Neural-network predictions for possibly hypothetical materials (not simulated directly).

- melt-quenched amorphous SiO2-CaO-WO3-Al2O3 (molar ratio 46.7:22.8:21.7:8.7): ML-DFT-r2SCAN (remark: a learned potential made the glass) static dielectric constant 7.04
- orthorhombic BaCu5Sn3 (space group Cmcm), (010) surface plane: ML-RPBE adsorption energy of N by RPBE 0.96 eV
- melt-quenched amorphous Se40Sb26Ge17As17: ML-r²SCAN+rVV10 (remark: a learned potential made the glass) formation energy -0.07 eV/atom
- hexagonal ordered MgSe0.8S0.2 (space group P-62m): ML-HSE06 with spin-orbit coupling where it matters, averaged at 300 K, over all directions mean hole mass in HSE06 0.89 mₑ
- orthorhombic ZnCoPdO4 (space group Imma): ML-DFT-r2SCAN electronic permittivity 8.5
- cubic ZrSe (space group Fm-3m): ML-r²SCAN+rVV10 shear modulus 33.6 GPa
- orthorhombic HfLiSb2 (space group Pmma), (001) surface plane: ML-DFT-r2SCAN adsorption energy of O by r2SCAN -1.06 eV
- orthorhombic magnesium gallium oxide (MgGa2O4) (space group Imma), cobalt substitutional on magnesium, in the growth limit that most favours this defect: ML-r²SCAN with HSE06 band edges (remark: further charges may be stable) formation energy with Fermi level in mid gap -0.34 eV
- Mn6TiO8 (space group Fm-3m), (211) surface: ML-DFT-r2SCAN ionization energy 4.21 eV
- bilayer HfNBr: ML-r²SCAN+rVV10 (remark: this method failed a lab check) work of separation 0.254 J/m²
- cubic Li6(SO4)2ClF (space group Fm-3m): ML-DFT-r2SCAN (remark: without LO-TO splitting) highest zone-center phonon frequency 1154 cm-1
- Zr3Ti12H2O28 (space group R-3), (0001) surface: ML-DFT-r2SCAN work function 3.91 eV
- orthorhombic AgTb2O2 (space group Immm): ML-r²SCAN+rVV10 shear modulus 35.7 GPa
- YB2/diamond (111): ML-r²SCAN with HSE06 band edges (remark: this method failed a lab check) electron barrier 4.23 eV
- hexagonal ScNbB4 (space group P6/mmm): ML-DFT-r2SCAN phonon-limited resistivity at 300 K 7.3 μΩ cm
- SrSn0.5Ge0.5O3/LaAl0.5Y0.5O3 heterojunction on LaAl0.25Sc0.75O3(001): an ML model of a dielectric-dependent hybrid with spin–orbit coupling (remark: this method failed a lab check) hole barrier from the first layer into the second -0.33 eV
- trigonal GeSeS (space group P-3m1): ML-DFT-HSE06 electronic permittivity 7.58
- GeSi6N4 (space group P21), (10-2) surface, from the bulk band edges: ML-DFT-HSE06 ionization energy 5.37 eV
- C2H5N3NaO4PS (space group P-1), (2-10) surface, from the bulk band edges: ML-DFT-r2SCAN ionization energy 6.40 eV
- orthorhombic CaPu2O5 (space group Cmcm): ML-DFT-HSE06 (remark: without LO-TO splitting) highest zone-center phonon frequency 625 cm-1
- Mg2SnSiAs4 (space group I-4), Al on Sn's site: ML-DFT-HSE06 (remark: further charges may be stable) transition level above valence band (0/-1) 0.05 eV
- amorphous Hf71Al20Na9 oxynitride with 25% N: ML-r²SCAN+rVV10 (remark: a learned potential made the glass) Young's modulus 148 GPa
- orthorhombic Y3Sc3In4Sb4Pd16 (space group Pmm2), (132) surface plane: ML-DFT-r2SCAN work function 4.14 eV
- melt-quenched amorphous Te42As26S18Sb14: an ML model of a learned potential density 5.07 g/cm³
- trigonal NiAs2O6 (space group P-31m): ML-r²SCAN+U and HSE06 static dielectric constant 9.9
- orthorhombic Na2CuVTe4 (space group Pmn21), (110) surface plane: ML-DFT-r2SCAN ionization energy 4.55 eV
- tetragonal AgIn2AsS2 (space group I-4m2): ML-DFT-r2SCAN formation energy -0.49 eV/atom
- CdS0.375Se0.5625Te0.0625/Hg0.25Cd0.75Se on GaSb(110): ML-HSE06 with spin–orbit coupling (remark: this method failed a lab check) electron barrier from the first layer into the second -0.32 eV
- Ni2H6ZnO6 (space group C2/c), (11-1) surface, from the bulk band edges: ML-DFT-HSE06 ionization energy 5.99 eV
- melt-quenched amorphous SiO2-Y2O3-Al2O3-Sc2O3 (molar ratio 85.7:5.7:5.1:3.4): ML-DFT-r2SCAN (remark: a learned potential made the glass) predicted gap with tail states 4.69 eV
- melt-quenched amorphous SiO2-P2O5-BaO-Na2O (molar ratio 86.8:8.8:3.3:1.1): ML-r²SCAN with HSE06's shift (remark: a learned potential made the glass; this method failed a lab check) predicted Tauc gap 7.45 eV
- monoclinic ordered Hf0.5Ti0.5ScN (space group C2/m), (40-1) surface plane: ML-DFT-r2SCAN work function 3.28 eV